Output of a DFT surrogate for possibly hypothetical materials.

When v_Al in Y2AlCd3CuTe8 (Ima2) is calculated with ML-HSE06 hybrid DFT (remark: further charges may be stable), the E(0/-1) - E_VBM is 0.29 eV.

When Sm6O5Be7 (P63/mcm) is calculated with ML-r2SCAN meta-GGA, the bulk modulus B0 is 110 GPa.

When Sr4(CN2)N2 (Pnma) is calculated with ML-r2SCAN meta-GGA (remark: without LO-TO splitting), the highest Γ-point phonon frequency is 2118 1/cm.

We ran ML-r2SCAN meta-GGA on Sm2AlCoO6 (P21/c) and found that its bulk modulus B0 is 213 GPa.